film of Zr3Ir on InGaAs2(001) by ML-r2SCAN meta-GGA => interfacial energy per unit area (γ_int) -0.58 J/m2
film of CoIn2 on AlGaN2(000-1) by ML-r2SCAN meta-GGA => interfacial energy per unit area (γ_int) 1.75 J/m2